# Surrogate-model predictions for known or invented materials (not simulated directly)

According to ML-r2SCAN+rVV10 with HSE06 band edges, Li on Zn's site in Cd3ZnTe4 (I-42m) (remark: further charges may be stable) has a transition level above valence band (0/-1) of 0.04 eV.